Estimated by a model fitted to DFT

estimated HSE06 predicts that Hf-site Mg neighboring Hf-site Lu (Mg_Hf–Lu_Hf) in ferroelectric orthorhombic HfO2 has a binding energy (positive if they attract) (Lu_Hf(-1) + Mg_Hf(-2) → Lu_Hf–Mg_Hf(-3)) of -0.27 eV.